compound & symmetry & case & theory & remark & result \\
\hline
LiGa$_{2}$AgSe$_{2}$S$_{2}$ & Pna2$_{1}$ & - & ML-HSE06 & - & formation energy from the elements -0.84 eV/atom \\
AlPaO$_{4}$ & I4$_{1}$/amd & N at the O position & an ML model of the study of a defect (r2SCAN, against HSE06's band edges) & further charges may be stable & formation energy of the defect with the Fermi level at mid-gap, under growth conditions that favour it 2.14 eV \\
4H-CdBr$_{2}$(0001) [4H polytype] on cubic Ge(111) & - & - & ML-r2SCAN+rVV10 with HSE06 band edges & - & valence band offset ΔE$_{v}$ (positive if lower in the substrate) -3.23 eV \\
C2/c Ba2ZnO3(010) on Fd-3m Si(110), fit 3 & - & - & ML-r2SCAN+rVV10 with HSE06 band edges & - & valence band offset ΔE$_{v}$ (positive if lower in the substrate) -0.40 eV \\
Ba$_{2}$Al$_{6}$O$_{11}$ & Pnnm & native Al interstitial, in the growth that favours it most & ML-r2SCAN with HSE06 band edges & further charges may be stable & defect formation energy at mid-gap 0.75 eV \\
K$_{2}$Mg(SeO$_{3}$)$_{2}$ & R$\bar{3}$m & - & ML-r2SCAN & - & valence-band hole effective mass 6.2 m0 \\
amorphous Ca62Ti14Ta24 & - & - & ML-r2SCAN & a learned potential made the glass & mass density (ρ) 3.68 g/cm3 \\
CaLaAs$_{2}$O$_{3}$N$_{3}$ & Pmc2$_{1}$ & (010) surface & ML-r2SCAN & - & surface energy σ 0.91 J m⁻² \\